Within ML-r2SCAN meta-GGA, the MnNi6Rh (110) surface (space group P4/mmm, No. 123) is found to have an E_surf of 2.40 J m⁻².

Ir in Au at 750 K was studied in ML-r2SCAN meta-GGA, where its GB segregation free energy equals -0.06 eV.

Within ML-r2SCAN meta-GGA, amorphous Si44Te37B19 (remark: a learned potential made the glass; the modulus is about 15% above a fully relaxed glass's) is found to have a modulus of elasticity of 43.4 GPa.

Within ML-r2SCAN meta-GGA, the Cr5S4 (130) surface (space group I4/m, No. 87) is found to have an energy of adsorption of OOH (r²SCAN meta-GGA) of 3.07 eV.